Crystal; Space group; Functional; Largest phonon band gap [1/cm]
AgCoF₆Fe; P4₂nm; ML-r2SCAN+U; 7